Surrogate-model predictions for possibly hypothetical materials:

- WGe<sub>2</sub>/BeTe(001) Schottky junction: ML-r²SCAN with HSE06 band edges (remark: this method failed a lab check) electron barrier height 1.8 eV
- LaCe<sub>2</sub>Th<sub>4</sub>UN<sub>11</sub> (P-1, triclinic): ML-r²SCAN E<sub>form</sub> -1.7 eV per atom
- CaMnF<sub>4</sub> (I4/mcm, tetragonal): ML-r²SCAN+U effective mass (holes) 15 m_e
- BaNd2Sc2O7 (P42/mnm): ML-HSE high-frequency relative permittivity 4.1